Neural-network predictions for real and hypothetical materials.

Crystal  Theory  Remark  Change in threshold voltage [V]
SiO2/HfO2 (amorphous, oxide dipole layer with Li/Pb = 50/50)  ML-r²SCAN  a learned potential made the glass; this method failed a lab check; the HfO2 is largely crystalline  -0.989